Approximate values from a learned model (not first-principles results)

| compound | symmetry | functional | estimated VBM–CBM gap [eV] |
|---|---|---|---|
| Sr2Al4InAs3 | #115 | ML-r²SCAN | 0.00 |
| Y6RuSb2 | P-62m | ML-r²SCAN+rVV10 | 0.00 |
| ordered Hg0.2Cd0.8Se | #119 | ML-r²SCAN+rVV10 | 0.58 |
| Sc2IrO5 | #123 | ML-r²SCAN | 0.00 |
| KPd2O3 | #25 | ML-r²SCAN | 0.00 |
| V3Ru3Si2 | #25 | ML-r²SCAN | 0.00 |
| Co3BPd2 | C2/m | ML-r²SCAN | 0.00 |
| PbGa8O12F4 | #12 | ML-r²SCAN | 2.11 |
| Ce3Ni6Ga5 | #71 | ML-r²SCAN | 0.00 |
| KIr2Ge2 | I4/mmm | ML-DFT-LDA | 0.00 |
| Rb2Sc9Te12 | #162 | ML-r²SCAN | 0.00 |
| Na2CaPt2 | #139 | ML-r²SCAN | 0.00 |